compound & method & remark & electron barrier [eV] \\
\hline
monolayer phosphorene on CoSi2(110) & ML-r²SCAN+rVV10 with HSE06 band edges & this method failed a lab check & 0.58 \\
monolayer InSe/Ga (010) & ML-r²SCAN+rVV10 with HSE06 band edges & this method failed a lab check & 0.28 \\
monolayer BiOBr/TiTe$_{2}$ & ML-r²SCAN+rVV10 with HSE06 band edges & this method failed a lab check & 0.13 \\
monolayer PdSe$_{2}$/Al (111) & ML-r²SCAN+rVV10 with HSE06 band edges & this method failed a lab check & 0.93 \\
monolayer InSe/CoSi$_{2}$ (110) & ML-r²SCAN+rVV10 with HSE06 band edges & this method failed a lab check & 0.51 \\
monolayer MoSSe (Se side down) on Sc(10-10) & ML-r²SCAN+rVV10 with HSE06 band edges & this method failed a lab check & 0.88 \\
monolayer PtSe$_{2}$/NiAl (110) & ML-r²SCAN+rVV10 with HSE06 band edges & this method failed a lab check & 1.02 \\
monolayer WSi$_{2}$N$_{4}$/ZrN (100) & ML-r²SCAN+rVV10 with HSE06 band edges & this method failed a lab check & -0.05 \\